Machine-learning estimates (not first-principles results):

When tetragonal ZrSc2Cu19Ge18 (#129) is calculated with ML-r2SCAN, the percentage of solar radiation absorbed by an opaque slab is 32.4 %.
We ran ML-r2SCAN with HSE06 band edges on Si replacing vanadium (Si_V) in orthorhombic V2Pt3Se8 (#55) (remark: further charges may be stable) and found that its transition level ε(0/1-) measured down from the CBM is 0.54 eV.
When orthorhombic NiIn2Si2N5 (#62) is calculated with ML-r2SCAN, the predicted minimum vertical gap between the valence and conduction bands is 0.45 eV.
When monoclinic Ca5MnSe6 (#12) is calculated with ML-HSE06, the electronic dipole polarizability is 42.2 Å³ per formula unit.
We ran ML-r2SCAN on Y4C7 (P21/c) (at 300 K) and found that its percent of heat-carrying phonon scattering due to four-phonon processes is 6.1.
When monoclinic CaZrMnFeS6 (#7) is calculated with ML-r2SCAN+U, the Young's modulus is 61 GPa.
We ran ML-HSE06 on YTa3O9 (P21/m) and found that its predicted minimum vertical gap between the valence and conduction bands is 4.94 eV.
We ran ML-r2SCAN on monoclinic Ca3CdN2F2 (#9) and found that its hydrostatic charge coefficient dh (absolute value) is 5.37 pC/N.